Rough figures, taken from calculations and perturbed at random.

Within approximate HSE06, the migration barrier (within the (0 0 1) plane) for F migration by the vacancy mechanism in ZnO (P63mc, wurtzite, on O's site, paired with a vacancy of O, charge +3) (remark: The guest and the vacancy have formal charges of one sign, so they may repel, and be kept together only by the definition; The lowest form's or the saddle's largest moves, in the smaller cell and then in HSE06, add up to over 0.8 Å, so HSE06's value is less sure) comes to 1.20 eV.
With exchange and correlation described by approximate r2SCAN, the migration barrier (in all three dimensions) for N migration by the interstitial mechanism in GaP (F-43m, zinc-blende, charge 0, unpaired electrons: 1) is 1.30 eV.
Method: approximate r2SCAN; property: migration barrier (along [0 0 1]); structure: interstitial Al (Al_{i}) diffusion in rutile GeO2 (charge state +3); value: about 0.33 eV.
The approximate r2SCAN functional places the migration barrier (along [1 0 0]) for interstitial As (As_{i}) diffusion in polar orthorhombic HfO2 (charge state -1) at 1.1 eV.
